- CuBi2Te2O10 (space group P-1): ML-HSE06 high-frequency dielectric constant ε_∞ 4.6
- AcCu3Fe4O12 (space group Im-3): ML-HSE06 high-frequency dielectric constant ε_∞ 7.4
- ordered Rb0.5K0.5InO (space group Cm): ML-r²SCAN high-frequency dielectric constant ε_∞ (r2SCAN) 5.0
- Ag2CdP8 (space group P21/c): ML-r2SCAN and r2SCAN+rVV10 high-frequency dielectric constant ε_∞ 12
- CuPdTeO6 (space group C2/c): ML-r²SCAN high-frequency dielectric constant ε_∞ 6.7
- Sr3IrO6 (space group P21/c): ML-r2SCAN and PBEsol+U high-frequency dielectric constant ε_∞ 6.5
- In2Bi2P2SeS8 (space group R3): ML-r²SCAN high-frequency dielectric constant ε_∞ (r2SCAN) 8
- VO2F (vanadium dioxyfluoride) (space group Pmna): ML-HSE06 high-frequency dielectric constant ε_∞ 3.8
- CaV2O5 (space group Pmmn): ML-HSE06, on the structure from r2SCAN+rVV10 ε_∞ (HSE06) 3.8
- Ca3MnZn4SnO14 (space group P1): ML-HSE06 high-frequency dielectric constant ε_∞ 4.3
- AgGaCl4 (space group Pbcn): ML-r²SCAN high-frequency dielectric constant ε_∞ 3.0
- Li2SrTe2O8 (space group P-1): ML-r2SCAN+U and HSE06 high-frequency dielectric constant ε_∞ 3.0
- La3Al5SiO14 (space group P3): ML-r²SCAN high-frequency dielectric constant ε_∞ 3.4
- KLiBeH4 (space group P63): ML-r²SCAN high-frequency dielectric constant ε_∞ 2.6
- Sr2MgZn2Sn2(PO4)4 (space group P-1): ML-r²SCAN high-frequency dielectric constant ε_∞ 3.2
- CaSn3S4 (space group R3m): ML-HSEsol high-frequency dielectric constant ε_∞ 12
- ScIn4GaSe3S6 (space group Pnma): ML-r²SCAN high-frequency dielectric constant ε_∞ (r2SCAN) 7.0
- Li3Y3ZrSe8 (space group R-3m): ML-HSE06 high-frequency dielectric constant ε_∞ 6.2
- Ca4BiSbO (space group I4mm): ML-HSE06 high-frequency dielectric constant ε_∞ 7.9
- MgIn2GeN4 (space group Pmn21): ML-r²SCAN high-frequency dielectric constant ε_∞ (r2SCAN) 5.8
- Sr3(BO3)P (space group P63/mmc): ML-r²SCAN high-frequency dielectric constant ε_∞ 4.3
- Mg2NbN3 (space group Cmc21): ML-HSE06 high-frequency dielectric constant ε_∞ 4.9
- AuSbO4 (space group C2): ML-HSE06 high-frequency dielectric constant ε_∞ 4.6
- ordered Al0.125Ga0.875N (space group P42nm): ML-r2SCAN and r2SCAN+rVV10 high-frequency dielectric constant ε_∞ 5.2